Q: What does ML-r2SCAN+rVV10 give for Sn<sub>4</sub>Se<sub>4</sub>I [I4/m]?
A: The bulk modulus is 36.6 GPa.

Q: What does ML-r2SCAN+rVV10 give for the YB<sub>2</sub>C<sub>2</sub>(101) surface [P4/mbm]?
A: The surface energy is 2.14 J/m².

Task: estimate the ML model of a learned potential result for amorphous As88Mg12 oxynitride with 15% N.
Answer: density 3.80 g/cm³

Q: What does ML-r2SCAN with HSE06 band edges give for Ga on Hg's site in Cu2HgGeS4 [Pmn21] (remark: further charges may be stable)?
A: The transition level above valence band (0/-1) is 1.24 eV.

Task: estimate the ML-r2SCAN+D4 result for La<sub>8</sub>SbAsI<sub>2</sub>O<sub>8</sub> [P-1].
Answer: energy of formation -3.10 eV per atom

Task: estimate the ML-r2SCAN+rVV10 result for R-3m RbNdS<sub>2</sub>(10-14) with a Pnma PtSi(101) overlayer (remark: this method failed a lab check).
Answer: work of separation 0.98 J/m²

Task: estimate the ML-r2SCAN+rVV10 result for amorphous Ga12Ag14Se74 (remark: a learned potential made the glass).
Answer: formation energy -0.11 eV/atom

Task: estimate the ML-r2SCAN result for niobium monosulfide [I4<sub>1</sub>md].
Answer: shear modulus 104 GPa